- In₀.₁₈₇₅Al₀.₁₂₅Ga₀.₆₈₇₅As/AlP (substrate: Ge(110)): ML-HSE06+SOC (remark: this method failed a lab check) CBO (AlP − In₀.₁₈₇₅Al₀.₁₂₅Ga₀.₆₈₇₅As) -0.2 eV
- AlSb/In₀.₀₆₂₅Ga₀.₉₃₇₅P₀.₀₆₂₅Sb₀.₉₃₇₅ (substrate: InP(001)): ML-HSE06+SOC (remark: this method failed a lab check) CBO (In₀.₀₆₂₅Ga₀.₉₃₇₅P₀.₀₆₂₅Sb₀.₉₃₇₅ − AlSb) 0.0 eV
- AlAs0.4375Sb0.5625/CdS0.9375Te0.0625 on InP(001): ML-HSE06+SOC (remark: this method failed a lab check) CBO (CdS₀.₉₃₇₅Te₀.₀₆₂₅ − AlAs₀.₄₃₇₅Sb₀.₅₆₂₅) -1.0 eV
- GaP₀.₁₂₅Sb₀.₈₇₅/AlAs₀.₆₈₇₅Sb₀.₃₁₂₅ (substrate: InP(110)): ML-HSE06+SOC (remark: this method failed a lab check) CBO (AlAs₀.₆₈₇₅Sb₀.₃₁₂₅ − GaP₀.₁₂₅Sb₀.₈₇₅) 0.1 eV
- In₀.₁₈₇₅Al₀.₈₁₂₅As/Al₀.₈₇₅Ga₀.₁₂₅As (substrate: GaAs(001)): ML-HSE06+SOC (remark: this method failed a lab check) CBO (Al₀.₈₇₅Ga₀.₁₂₅As − In₀.₁₈₇₅Al₀.₈₁₂₅As) 0.0 eV
- Hg0.375Cd0.625S/In0.125Ga0.875As0.875Sb0.125 on Hg0.375Cd0.625S(001): ML-HSE06+SOC (remark: this method failed a lab check) CBO (In₀.₁₂₅Ga₀.₈₇₅As₀.₈₇₅Sb₀.₁₂₅ − Hg₀.₃₇₅Cd₀.₆₂₅S) 0.4 eV
- In₀.₃₁₂₅Ga₀.₆₈₇₅As/In₀.₀₆₂₅Al₀.₉₃₇₅As₀.₃₁₂₅P₀.₆₈₇₅ (substrate: GaAs₀.₉₃₇₅Sb₀.₀₆₂₅(001)): ML-HSE06+SOC (remark: this method failed a lab check) CBO (In₀.₀₆₂₅Al₀.₉₃₇₅As₀.₃₁₂₅P₀.₆₈₇₅ − In₀.₃₁₂₅Ga₀.₆₈₇₅As) 0.2 eV
- Hg₀.₁₈₇₅Mg₀.₈₁₂₅S/AlAs₀.₃₁₂₅Sb₀.₆₈₇₅ (substrate: GaAs(001)): ML-HSE06+SOC (remark: this method failed a lab check) CBO (AlAs₀.₃₁₂₅Sb₀.₆₈₇₅ − Hg₀.₁₈₇₅Mg₀.₈₁₂₅S) 0.2 eV